ML-r²SCAN+rVV10 predicts that Ta (110) in contact with NaCl (001) (remark: this method failed a lab check) has a work of separation of 0.4 J/m². ML-r²SCAN+rVV10 predicts that V(110) on BaSO4(001) (baryte structure) (remark: this method failed a lab check) has a work of separation of 0.8 J/m². ML-r²SCAN+rVV10 gives Pt3Sn(111) on TiSi-ended Ti5Si3(10−11) (Mn5Si3 structure) (remark: this method failed a lab check) a work of separation of 3.9 J/m². ML-r²SCAN+rVV10 predicts that Al (111) in contact with Sr$_{2}$TiO$_{4}$ (001) (remark: this method failed a lab check) has a work of separation of 1.1 J/m². ML-r²SCAN+rVV10 predicts that Pb (111) in contact with β-silicon nitride-structured Si$_{3}$N$_{4}$ (10$\bar{1}$0) (remark: this method failed a lab check) has a work of separation of 1.2 J/m². ML-r²SCAN+rVV10 gives Ni (111) in contact with NaCl (001) (remark: this method failed a lab check) a work of separation of 0.5 J/m². ML-r²SCAN+rVV10 predicts that Al(111) on SrF2(111) (fluorite structure) (remark: this method failed a lab check) has a work of separation of 0.4 J/m². ML-r²SCAN+rVV10 predicts that Pt3Sn(111) on YAlO3(001) (orthorhombic perovskite structure) (remark: this method failed a lab check) has a work of separation of 1.3 J/m². ML-r²SCAN+rVV10 predicts that Pd(001) on HfO2(001) (baddeleyite structure) (remark: this method failed a lab check) has a work of separation of 1.5 J/m². ML-r²SCAN+rVV10 gives Ni (001) in contact with corundum-structured Ga$_{2}$O$_{3}$ (11$\bar{2}$0) (remark: this method failed a lab check) a work of separation of 2.0 J/m². ML-r²SCAN+rVV10 predicts that Pd (111) in contact with Ta$_{2}$C (0001) (remark: this method failed a lab check) has a work of separation of 5.6 J/m². ML-r²SCAN+rVV10 gives Pd (001) in contact with β-gallia-structured Al$_{2}$O$_{3}$ (100) (remark: this method failed a lab check) a work of separation of 0.8 J/m². ML-r²SCAN+rVV10 predicts that Sc(0001) on Ti-ended TiB2(0001) (aluminium diboride structure) (remark: this method failed a lab check) has a work of separation of 3.6 J/m². ML-r²SCAN+rVV10 gives Cu (001) in contact with VN (110) (remark: this method failed a lab check) a work of separation of 2.8 J/m². ML-r²SCAN+rVV10 predicts that Ag(111) on NaTaO3(120) (orthorhombic perovskite structure) (remark: this method failed a lab check) has a work of separation of 0.5 J/m². ML-r²SCAN+rVV10 predicts that Sr (111) in contact with MoO$_{2}$ ($\bar{1}$01) (remark: this method failed a lab check) has a work of separation of 2.2 J/m². ML-r²SCAN+rVV10 gives TiN (001) in contact with corundum-structured Al$_{2}$O$_{3}$ (11$\bar{2}$0) (remark: this method failed a lab check) a work of separation of 1.1 J/m². ML-r²SCAN+rVV10 predicts that Ru(0001) on BaWO4(101) (scheelite structure) (remark: this method failed a lab check) has a work of separation of 0.6 J/m². ML-r²SCAN+rVV10 gives Mo (110) in contact with Sr-terminated SrMoO$_{3}$ (001) (remark: this method failed a lab check) a work of separation of 1.4 J/m². ML-r²SCAN+rVV10 predicts that Ag (001) in contact with Bi$_{2}$O$_{3}$ (010) (remark: this method failed a lab check) has a work of separation of 0.6 J/m². ML-r²SCAN+rVV10 predicts that Pd (001) in contact with Li-terminated LiAlO$_{2}$ (101) (remark: this method failed a lab check) has a work of separation of 0.9 J/m². ML-r²SCAN+rVV10 predicts that AgMg(110) on HfGeO4(112) (scheelite structure) (remark: this method failed a lab check) has a work of separation of 2.0 J/m². ML-r²SCAN+rVV10 predicts that Rh (001) in contact with corundum-structured Al$_{2}$O$_{3}$ (11$\bar{2}$0) (remark: this method failed a lab check) has a work of separation of 1.7 J/m². ML-r²SCAN+rVV10 predicts that K (110) in contact with BeAl$_{2}$O$_{4}$ (100) (remark: this method failed a lab check) has a work of separation of 1.0 J/m².